Within ML-r²SCAN+rVV10 with HSE06 band edges, the LaScO<sub>3</sub> (100)/Zn (0001) interface is found to have a barrier height Φ<sub>Bn</sub> of 2.24 eV.
monolayer ZrSe3 on Ru(0001) was studied in ML-r²SCAN+rVV10 with HSE06 band edges (remark: this method failed a lab check), where its barrier height Φ<sub>Bn</sub> equals 0.18 eV.
Within an ML model of an optimally tuned hybrid with spin-orbit coupling, Sr<sub>3</sub>AlN<sub>3</sub> [P2<sub>1</sub>/c] is found to have a predicted bandgap energy of 3.10 eV.
LaMoSbO<sub>6</sub> [P-1] was studied in ML-r²SCAN, where its shear modulus equals 33.9 GPa.
an As (0001) contact to ML BiOBr was studied in ML-r²SCAN+rVV10 with HSE06 band edges (remark: this method failed a lab check), where its barrier height Φ<sub>Bn</sub> equals -0.14 eV.
Sr<sub>2</sub>N<sub>2</sub>I [C2/c] was studied in ML-r²SCAN, where its E<sub>f</sub> equals -1.10 eV atom⁻¹.
Within ML-r²SCAN+rVV10, YAl3Cl12 [I4/mmm] (remark: without LO-TO splitting) is found to have an ω<sub>max</sub>(Γ) of 580 1/cm.
Within ML-DD-RSH-CAM, Ti on Hg's site in Hg2TiO4 [Fddd] (remark: further charges may be stable) is found to have a (1+/0) thermodynamic transition level above the valence band edge of 3.47 eV.
A Te atom occupying a P lattice site in CsKYb<sub>2</sub>P<sub>2</sub> [P4mm] was studied in ML-DD-RSH-CAM (remark: further charges may be stable), where its (1+/0) thermodynamic transition level above the valence band edge equals 1.84 eV.
Within ML-r²SCAN, a (2 1 0)-oriented surface of Ni<sub>2</sub>TiO<sub>4</sub> [Fd-3m] is found to have an E<sub>surf</sub> of 1.71 J/m2.
Within ML-r²SCAN, BaSnN<sub>2</sub> [P2<sub>1</sub>/m] is found to have a total (electronic + ionic) dielectric constant of 21.5.
Within ML-r²SCAN+rVV10, the Cu<sub>2</sub>S (100) [P4<sub>3</sub>2<sub>1</sub>2]/GaN (10-10) [P6<sub>3</sub>mc] interface (remark: this method failed a lab check) is found to have a separation work of 1.18 J/m2.